Surrogate-model predictions (not simulated directly).

1. monoclinic Lu2V4O13 (C2/m, #12): ML-HSE06 ΔHf -2.81 eV/atom
2. Ba5Rh2O8 (I4/mmm): ML-r²SCAN+rVV10 shear modulus G 48.3 GPa
3. rhombohedral Ba3CaPtO6 (R-3c, #167): ML-r2SCAN (remark: without LO-TO splitting) highest-frequency Γ mode without LO–TO splitting 562 cm⁻¹
4. tetragonal Y9Bi5O5 (P4/n, #85), Bi–Y exchange defect, charge: 0: ML-r²SCAN+rVV10 ΔE for site exchange of a nearby atom pair 6.20 eV
5. trigonal ReSnB3As4 (P3m1, #156): ML-r2SCAN shear modulus G 90 GPa
6. IrSn2 in contact with InAlAs2(001): ML-r2SCAN interfacial energy 0.94 J/m²
7. AlB2-type beryllium diboride, B diffusion via vacancies, path: the easiest: ML-r²SCAN on a learned potential's paths migration barrier 1.52 eV
8. amorphous Si0.58Ti0.37Y0.05O1.8N0.12: an ML model of a learned potential ρ_mass 2.94 g/cc
9. rhombohedral Na2AgSbBr6 (R3, #146): ML-r²SCAN+rVV10 valence-band hole effective mass 1.06 m₀
10. SrY2O4 (Pnma), Zr on Y's site: ML-DD-RSH-CAM (remark: further charges may be stable) (0/+) CTL above the VBM 6.15 eV
11. amorphous Te68Se32 (at.%): ML-r²SCAN+rVV10 (remark: a learned potential made the glass) E-modulus 17.7 GPa
12. amorphous SiO2–Sc2O3–MgO (64.8 mol% SiO2, 13.6 mol% Sc2O3, 21.6 mol% MgO): ML-r2SCAN (remark: a learned potential made the glass) predicted band gap including tail states 4.32 eV
13. trigonal TlTiSe2 (P-3m1, #164): ML-r²SCAN+rVV10, from the Fermi surface average Drude plasma frequency 2.63 eV
14. hydrogen in tungsten at 500 K: ML-r2SCAN Gibbs energy of GB segregation -1.45 eV
15. Pnma BaCO3(100) on Fm-3m Al(111): ML-r²SCAN+rVV10 (remark: this method failed a lab check) work of separation 0.71 J/m²
16. Ra2InPaO6 (Fm-3m): ML-r²SCAN+U and HSE06 static dielectric constant 21.5
17. tetragonal ZrTiCo2Ge4 (P4mm, #99): ML-r2SCAN ΔHf -0.42 eV/atom
18. rhombohedral ScInO3 (R3c, #161), point defect O_{i}: ML-r²SCAN with HSE06 band edges (remark: further charges may be stable) (0/+) CTL above the VBM 0.97 eV
19. tetragonal ordered Hg0.75Zn0.25S (I-42m, #121), point defect Al_{Zn}: an ML model of the study of a defect (r²SCAN+rVV10, against HSE06's band edges, with one trapped carrier's self-interaction removed) (remark: further charges may be stable) mid-gap defect formation energy in the most favourable chemical-potential limit -0.61 eV
20. YAu2Al2 (P4/nmm): ML-r2SCAN B0 115 GPa
21. Fe(110)–YVO4(110) interface: ML-r²SCAN+rVV10 (remark: this method failed a lab check) work of separation 1.43 J/m²
22. monoclinic Cs4FeW3O12 (Cc, #9): ML-r²SCAN+U B0 26.5 GPa
23. orthorhombic Nb(HSeO3)(SeO3)·2H2O (P2_12_12_1, #19): ML-r²SCAN+rVV10 conduction-band effective mass 5.1 m₀
24. Gd5Ga3Sc (I4/mcm), (112) surface: ML-r2SCAN surface energy 1.11 J/m²
25. orthorhombic GaAg4PdPt5 (Amm2, #38): ML-r2SCAN unscreened plasma frequency 5.38 eV
26. monoclinic BiNb3O9 (P2_1, #4): ML-r2SCAN valence-band hole effective mass 4.1 m₀
27. V2Os3Al (P4/mmm), (211) surface: ML-r²SCAN+rVV10 electron work function 4.56 eV
28. W (Pm-3n), dilute Zr solute: ML-r2SCAN solution energy relative to the elemental solute 0.54 eV
29. Mg63Ni14Si23 glass (at.%): ML-r2SCAN (remark: a learned potential made the glass) mass density ρm 2.61 g/cc
30. zircon-type yttrium vanadate, point defect W_{V}, in the growth that favours it most: ML-r²SCAN with HSE06 band edges (remark: further charges may be stable) formation energy for EF in the middle of the band gap -0.83 eV
31. GeO2 (P43212), (001) surface: ML-r2SCAN surface energy 1.31 J/m²
32. monoclinic yttrium oxyorthosilicate (C2/c, #15), point defect Ho_{Y}, in the growth that favours it most: ML-r²SCAN with HSE06 band edges (remark: further charges may be stable) formation energy for EF in the middle of the band gap 0.02 eV